Estimated by a model fitted to DFT

Q: What does ML-estimated r²SCAN+rVV10 give for the gallium(010)/zirconium nitride (110) interface (remark: this method has passed no lab check, and failed one on pairs that react)?
A: The work of interfacial separation per unit area is 2.4 J/m².

Task: estimate the ML-estimated r²SCAN+rVV10 result for a Pm-3m YbIn(111)/Fm-3m tantalum nitride (100) stack.
Answer: interface separation energy 1.8 J/m²

Q: What does ML-estimated r²SCAN+rVV10 give for the scandium(0001)/sodium tantalate (001) interface (remark: this method failed a lab check: a work of adhesion's change between two substrates)?
A: The work of interfacial separation per unit area is 2.5 J/m².

Q: What does ML-estimated r²SCAN+rVV10 give for a P-3m1 titanium diselenide (0001)/R-3m LiPb(10-11) stack?
A: The interface separation energy is 1.2 J/m².

Task: estimate the ML-estimated r²SCAN+rVV10 result for P-3m1 MgBr2(0001) on R-3m RbDyO2(10-11).
Answer: interface separation energy 0.2 J/m²

Q: What does ML-estimated r²SCAN+rVV10 give for a Fm-3m niobium carbide (100)/F-43m boron nitride (100) stack (remark: this method failed a lab check: work of separation)?
A: The interface separation energy is 1.9 J/m².

Q: What does ML-estimated r²SCAN+rVV10 give for Fd-3m MgIn2S4(100) on I4/mmm Sr2TiO4(001)?
A: The interface separation energy is 0.6 J/m².

Q: What does ML-estimated r²SCAN+rVV10 give for the rhodium(111)/Mg-terminated magnesium diboride (0001) interface (remark: this method has passed no lab check, and failed one on pairs that react)?
A: The work of interfacial separation per unit area is 3.9 J/m².

Q: What does ML-estimated r²SCAN+rVV10 give for I4/mmm MoSi2(001) on P4/mmm NbIr(110)?
A: The interface separation energy is 4.5 J/m².

Q: What does ML-estimated r²SCAN+rVV10 give for a P6_3/mmc chromium aluminum carbide (10-10)/P6_3/mmc technetium(10-10) stack?
A: The interface separation energy is 3.1 J/m².

Task: estimate the ML-estimated r²SCAN+rVV10 result for a P2_13 rhodium silicide (111)/Fd-3m silicon(111) stack (remark: this method failed a lab check: work of separation).
Answer: interface separation energy 3.7 J/m²

Task: estimate the ML-estimated r²SCAN+rVV10 result for a Fm-3m vanadium nitride (100)/Fd-3m germanium(111) stack (remark: this method failed a lab check: work of separation).
Answer: interface separation energy 1.4 J/m²

Task: estimate the ML-estimated r²SCAN+rVV10 result for a Pm-3m ScPt3(100)/P-3m1 CaZn2As2(10-11) stack (remark: this method failed a lab check: work of separation).
Answer: interface separation energy 1.9 J/m²

Task: estimate the ML-estimated r²SCAN+rVV10 result for a Pm-3m TmAu(100)/Fm-3m copper(110) stack.
Answer: interface separation energy 3.2 J/m²

Q: What does ML-estimated r²SCAN+rVV10 give for a R3m nickel(II) sulfide (10-11)/P6_3/mmc osmium(10-11) stack?
A: The interface separation energy is 3.4 J/m².

Task: estimate the ML-estimated r²SCAN+rVV10 result for Fm-3m Co2MnGe(111) on I-42d AgGaSe2(101) (remark: this method failed a lab check: work of separation).
Answer: interface separation energy 2 J/m²